Approximate values from a learned model for possibly hypothetical materials (not simulated directly).

When a-La21.8Zr15.2O63 is calculated with ML-r2SCAN with HSE06's shift (remark: a learned potential made the glass; this method failed a lab check), the estimated Tauc gap is 5.18 eV. We ran ML-r2SCAN+U on TiGe2O6 [P4_2/mnm] and found that its estimated band gap is 2.12 eV.